Surrogate-model predictions

compound	space group	case	theory	remark	result
monoclinic HfO2	P21/c	Be on Hf's site next to interstitial H	surrogate hybrid DFT (HSE06)	shallow levels aren't counted	trap level E_t − E_v (+/−) 1.12 eV
α-Al2O3	R-3c	Hf on Al's site next to Mn on Al's site	ML-predicted hybrid DFT (HSE06)	-	association energy (energy cost of separating the pair) for Hf_{Al}[+] + Mn_{Al}[+] ⇌ (Hf_{Al}-Mn_{Al})[2+] -0.23 eV
4H-SiC	P63mc	P on C's site next to Sc on C's site	ML-hybrid DFT (HSE06)	-	association energy (energy cost of separating the pair) for neutral defects 1.89 eV